Machine-learning estimates, not calculations

crystal, space group, case, theory, remark, result
4H-SiC, -, Cl on C's site next to O on C's site, ML-HSE06, -, defect-pair binding energy for Cl_C(-1) + O_C(0) → Cl_C–O_C(-1) 1.23 eV
α-quartz SiO2, -, one Ca atom in place of a host Si atom as a nearest neighbour of substitutional Hf on the Si site, ML-estimated HSE06, -, binding energy (positive if they attract) (Ca_Si(+1) + Hf_Si(0) → Ca_Si–Hf_Si(+1)) 0.71 eV
2H-WSe2, P63/mmc, Zr substituting for W beside Al at a W site, surrogate HSE06, shallow levels aren't counted, position of the -1/-2 level above the VBM 0.54 eV
LiTaO3, R3c, "Si_O with a neighbouring V_O, q = 0, rhombohedral", ML-estimated HSE06, -, activation energy for migration 2.75 eV
monoclinic ZrO2, -, fluorine atom at an interstitial site beside manganese replacing a zirconium atom, surrogate HSE06, shallow levels aren't counted, thermodynamic charge transition level (0/-1) from the valence band 1.6 eV
wurtzite GaN, -, Sn_Ga-Zr_Ga complex, surrogate HSE06, -, binding energy associated with Sn_Ga(+1) + Zr_Ga(+1) + 2 e⁻ → Sn_Ga–Zr_Ga(0) -0.28 eV
orthorhombic Si2N2O, -, C substituting N and migrating via a N vacancy in the +2 charge state, ML-estimated r2SCAN, -, diffusion barrier 3.9 eV
zincite (ZnO), -, Si at a site normally held by Zn and Be occupying one Zn site side by side, ML-predicted HSE06, -, "binding energy, neutral complex from neutral partners 0.03 eV"
wurtzite AlN, -, vacant N site next to a N vacancy, ML-HSE06, -, stabilization energy of the pair in v_N(+1) + v_N(+1) → v_N–v_N(+2) -0.35 eV
BAs, F-43m, "interstitial Si [-2], zinc-blende", ML-estimated r2SCAN, -, rate-limiting migration barrier 1.53 eV
diamond cubic Si, Fd-3m, H_i defect immediately neighbouring substitutional Mo on the Si site, estimated HSE06, -, defect-pair binding energy for Mo_Si(+1) + H_i(-1) → Mo_Si–H_i(0) 1.53 eV
orthorhombic YF3, -, Nb(i) in the +5 charge state, ML-predicted HSE06, -, long-range migration barrier 2.56 eV
monoclinic Ga2O3, -, Hf on the Ga sublattice adjacent to Fe on the Ga sublattice, ML-estimated HSE06, -, binding energy of the +1 complex 0.06 eV
ferroelectric orthorhombic HfO2, -, Nb on Hf's site next to interstitial Li, surrogate HSE06, shallow levels aren't counted, transition level above valence band (-3/-4) 5.71 eV
zinc-blende AlAs, F-43m, Al monovacancy paired with the Al monovacancy at nearest-neighbour distance, estimated HSE06, -, binding energy with the Fermi level at the valence band's top 0.9 eV
CdTe, -, "Nb_Cd with a neighbouring V_Cd [-2], zinc-blende", estimated r2SCAN, -, kinetic barrier to long-range diffusion 1.57 eV
InGaZnO4, P2/m, "La at a site normally held by Ga in the first coordination shell of Ti substituting for In, an ordered alloy", ML-estimated HSE06, shallow levels aren't counted, transition level above valence band (+2/+1) 0.11 eV
ZnTe, F-43m, "vacancy-assisted Mg on Zn sites (with V_Zn) in charge state -2, zinc-blende", estimated HSE06, -, migration enthalpy 1.31 eV
cubic Y2O3, Ia-3, nearest-neighbour configuration of the Na interstitial and a single F atom replacing O, ML-estimated HSE06, shallow levels aren't counted, transition level above valence band (0/-1) 5.62 eV
CuAu-I ordered InGaAs2, P-4m2, "substitutional I on the As site next to a single Ti atom replacing Ga, an ordered alloy", estimated HSE06, -, complex binding energy for total charge +3 -0.65 eV
ZB GaAs, -, P_As substitution beside a K atom occupying a Ga site, ML-HSE06, -, neutral complex dissociation energy 0.48 eV
theta-Al2O3, -, Mn on Al's site next to Ti on Al's site, ML-predicted HSE06, shallow levels aren't counted, 0/-1 charge-state transition energy above the VBM 4.26 eV
germanium, -, P_Ge-Mn_i pair, ML-estimated HSE06, shallow levels aren't counted, energy of the +2/+1 transition above the valence band top 0.29 eV
GaSb, F-43m, "B interstitial in charge state 0, zinc-blende", ML-predicted HSE06, -, kinetic barrier to long-range diffusion 0.87 eV